Estimates, from a fitted model

# ML-estimated static relative permittivity; ML-estimated Debye characteristic temperature [K]; ML-estimated shear modulus [GPa]; ML-estimated average atomic volume [Å³]
Ta2Sc2Ba5P2O10 23.2, 346, 58, 16.9
ZnNbSi2HO8 8.3, 471, 41.3, 12.0
Na1.93Ag0.07MoO4 6.3, 379, 24.9, 13.8
Zr2La2SiO9 18.2, 460, 62, 13.5
ScBa4B3O10 11.7, 369, 38.3, 14.4
BaSnTi3O9 34.3, 470, 59, 13.1
GaSmO3 19.6, 513, 92, 11.3
Cs6Br4O 6.9, 116, 6.7, 42
MgYbO3 16.9, 497, 81, 11.1
Mg3Y2O6 15.1, 615, 88, 11.7
Ti0.3Mg0.7N 19.0, 669, 78, 11.5
CrSe2TeSb 32.3, 203, 21.2, 25
InH9Ca3NbOBr3 9.9, 256, 15.9, 15.2
CeTiNbO6 38.4, 450, 60, 12.8
AgTa0.24Nb0.76O3 239, 370, 63, 12.2
Ca5SrO6 12.8, 578, 74, 14.4
CuI2 7.9, 134, 8.8, 32
ScBiTeO6 30.0, 403, 60, 13.4
Ti0.91FeSn0.09O3 31.0, 551, 70, 10.4
Sr1.5Ca0.5TiO4 48.2, 503, 78, 13.3
Nb4Ca5O15 39.7, 506, 68, 12.4
orthorhombic LaEuO3 [Pnma] 23.8, 362, 57, 15.5
RbAsO3 6.6, 256, 14.7, 17.5
Tl2PtCl4 10.3, 119, 7.1, 30